Task: estimate the ML-r²SCAN with HSE06's shift result for SiLaAlOx glass (Si:La:Al = 61:30:9) (remark: a learned potential made the glass; this method failed a lab check).
Answer: predicted optical band gap (Tauc) 6.54 eV

Q: What does ML-r2SCAN give for the (110) surface of ScPbSbO6 (Cm)?
A: The γ_surf is 1.13 J m⁻².

Q: What does ML-r²SCAN+rVV10 give for the (001) HfSe2 surface (Pnma, #62)?
A: The γ_surf is 0.31 J m⁻².

Q: What does ML-r2SCAN give for CuLaSr (C2/m, #12)?
A: The E_f is -0.04 eV atom⁻¹.

Task: estimate the ML-r²SCAN+rVV10 result for LuBiTe3 (R3m).
Answer: electron effective mass m* 0.59 m₀

Task: estimate the ML-r²SCAN+U result for Cr6O7 (P-1, #2).
Answer: electron effective mass m* 3.2 m₀

Task: estimate the ML-r²SCAN+rVV10 with HSE06 band edges result for Ni on Cd's site in CdGa2TeSe3 (P1) (remark: further charges may be stable).
Answer: (0/1-) level relative to the valence band maximum 1.42 eV

Q: What does ML-r²SCAN+rVV10 give for Al5CuS4Te4 (Pmmn, #59)?
A: The E_f is -0.76 eV atom⁻¹.

Task: estimate the ML-r²SCAN+rVV10 result for HfK2SnTe4 (P-1, #2).
Answer: E_f -0.96 eV atom⁻¹

Task: estimate the ML-HSE06 + spin-orbit coupling result for the In0.4375Ga0.5625As0.1875P0.8125/AlAs heterojunction, strained to InP (001) (remark: this method failed a lab check).
Answer: E_v(In0.4375Ga0.5625As0.1875P0.8125) - E_v(AlAs) 0.22 eV

Q: What does ML-r2SCAN give for AlC4Pd4Ta4 (Ibam, #72)?
A: The shear modulus of elasticity is 99 GPa.

Q: What does ML-r²SCAN with HSE06 band edges give for NbNi3 on ZnS(001) (remark: this method failed a lab check)?
A: The n-type barrier height is 1.20 eV.

Task: estimate the ML-r2SCAN result for Li4Ba6Ca2NF17 (Cmmm).
Answer: shear modulus of elasticity 36.7 GPa

Q: What does ML-r2SCAN give for FeRhO3 (P21/c)?
A: The electron effective mass m* is 8.6 m₀.

Task: estimate the ML model of a calculation of effective masses (r²SCAN on HSE06's structure, without spin-orbit coupling) result for NaYGe2N4 (I-4).
Answer: ⟨m_h*⟩ 1.63 m₀

Q: What does ML-r²SCAN+rVV10 give for single-layer BiOI/PdTe2?
A: The work per unit area to rigidly separate the interface is 0.23 J m⁻².

Q: What does ML-r²SCAN+rVV10 give for a Na2O(111) (Fm-3m)/SrO(100) (Fm-3m) junction (remark: this method failed a lab check)?
A: The work of separation (WoS) is 0.43 J m⁻².

Task: estimate the ML-r2SCAN result for EuZnOSe (P63mc).
Answer: plasma frequency ω_p 0.53 eV

Task: estimate the ML-r2SCAN result for Ge-Y-O-N glass (cation ratio Ge:Y = 70:30, N/(N+O) = 0.21) (remark: a learned potential made the glass).
Answer: predicted bandgap with tail states 3.08 eV

Q: What does ML-r²SCAN+rVV10 give for a Tl(0001) coating on TaSi2(11−21) (remark: this method failed a lab check)?
A: The interfacial cleavage energy is 1.39 J m⁻².

Task: estimate the ML-r2SCAN result for the (-112) surface of Zr3TiO8 (P-1).
Answer: E_vac − E_VBM 7.04 eV

Task: estimate the ML-r²SCAN with HSE06 band edges result for fluorine on the sulfur site in Al3Ba3Cu2F9S3 (R3, #146) (in the growth regime where the defect forms most readily) (remark: further charges may be stable).
Answer: defect formation enthalpy with the Fermi energy at midgap 1.98 eV

Task: estimate the ML-r²SCAN+U result for NiO12Ra7Ru2 (Pm-3m, #221) (remark: without LO-TO splitting).
Answer: highest optical phonon frequency at Γ 574 cm^-1

Q: What does ML-r²SCAN+rVV10 give for a Ca(111) coating on AlF3(11−20) (remark: this method failed a lab check)?
A: The interfacial cleavage energy is 1.21 J m⁻².